Neural-network predictions (not calculations)

When P4/nmm LaOF(100) on I41/amd LuPO4(100) is calculated with ML-r²SCAN+rVV10 with HSE06 band edges, the valence offset (film less substrate) is 0.99 eV. We ran ML-r²SCAN+rVV10 with HSE06 band edges on Bi₄Ge₃O₁₂(110) deposited on rhombohedral GeTe(112̄0), coincidence cell 2 and found that its valence offset (film less substrate) is -2.93 eV. When SrMg₂Bi₂(101̄1) deposited on WSe₂(0001) is calculated with ML-r²SCAN+rVV10 with HSE06 band edges, the valence offset (film less substrate) is 1.53 eV. We ran ML-r²SCAN+rVV10 with HSE06 band edges on Cmc21 Si2N2O(100) on F-43m ZnS(110) and found that its valence offset (film less substrate) is -0.95 eV. We ran ML-r²SCAN+rVV10 with HSE06 band edges on P-3m1 CaI2(0001) on I-42d ZnGeAs2(100) and found that its valence offset (film less substrate) is -2.17 eV. We ran ML-r²SCAN+rVV10 with HSE06 band edges on LaCuO₂(011̄2) deposited on MgSb₂O₆(001), coincidence cell 3 and found that its valence offset (film less substrate) is 1.11 eV. When OsSi(110) deposited on TlCl(110) is calculated with ML-r²SCAN+rVV10 with HSE06 band edges, the valence offset (film less substrate) is 1.76 eV. We ran ML-r²SCAN+rVV10 with HSE06 band edges on KTbS₂(0001) deposited on BaTe(100) (remark: 4f levels left out) and found that its valence offset (film less substrate) is 1.33 eV. When BaMg₂P₂(0001) deposited on hexagonal ZnSe(112̄0) is calculated with ML-r²SCAN+rVV10 with HSE06 band edges, the valence offset (film less substrate) is 0.23 eV. When Ba₂Bi₂O₅(100) deposited on Li₂O(111) is calculated with ML-r²SCAN+rVV10 with HSE06 band edges, the valence offset (film less substrate) is 0.06 eV. When KNbO₃(010) deposited on CaO(100) is calculated with ML-r²SCAN+rVV10 with HSE06 band edges, the valence offset (film less substrate) is -1.92 eV. When P-4m2 InGaP2(100) [zincblende (110)] on P63/m Ba4Ta2O9(0001), fit 2 is calculated with ML-r²SCAN+rVV10 with HSE06 band edges, the valence offset (film less substrate) is 1.59 eV. When Ge₄As₂Te₇(0001) deposited on BaSrTi₂O₆(110) [perovskite (100)] is calculated with ML-r²SCAN+rVV10 with HSE06 band edges, the valence offset (film less substrate) is 2.25 eV. When GeAsSe(001) deposited on Ba₂ZrO₄(001) is calculated with ML-r²SCAN+rVV10 with HSE06 band edges, the valence offset (film less substrate) is -0.56 eV. We ran ML-r²SCAN+rVV10 with HSE06 band edges on NaScO₂(0001) deposited on CaMg₂As₂(0001) and found that its valence offset (film less substrate) is -2.49 eV. We ran ML-r²SCAN+rVV10 with HSE06 band edges on InGaAs₂(112) [zincblende (110)] deposited on rhombohedral LaCrO₃(101̄4) and found that its valence offset (film less substrate) is 2.34 eV. When BaHfN₂(001) deposited on SrMg₂Sb₂(0001) is calculated with ML-r²SCAN+rVV10 with HSE06 band edges, the valence offset (film less substrate) is -0.93 eV. When Mg₃P₂O₈(011) deposited on BaAgSb(112̄0) is calculated with ML-r²SCAN+rVV10 with HSE06 band edges, the valence offset (film less substrate) is -5.13 eV. When Sr₂In₂O₅(100) deposited on Sr₂ZnN₂(001) is calculated with ML-r²SCAN+rVV10 with HSE06 band edges, the valence offset (film less substrate) is -0.92 eV. When BaO₂H₂(001) deposited on rhombohedral Al₂O₃(011̄2), coincidence cell 2 is calculated with ML-r²SCAN+rVV10 with HSE06 band edges, the valence offset (film less substrate) is -0.53 eV. When PrAlO₃(112̄0) deposited on Ba₃In₂O₆(001) is calculated with ML-r²SCAN+rVV10 with HSE06 band edges (remark: 4f levels left out), the valence offset (film less substrate) is -0.93 eV. When SrGd₂O₄(001) deposited on Na₃AgO₂(110) is calculated with ML-r²SCAN+rVV10 with HSE06 band edges (remark: 4f levels left out), the valence offset (film less substrate) is -1.52 eV. We ran ML-r²SCAN+rVV10 with HSE06 band edges on TiO₂(112) [I4₁/amd] deposited on Sr₂Sn(001), coincidence cell 2 and found that its valence offset (film less substrate) is -3.53 eV. We ran ML-r²SCAN+rVV10 with HSE06 band edges on P-3m1 La2O3(0001) on R3m MoS2(0001) and found that its valence offset (film less substrate) is -0.80 eV.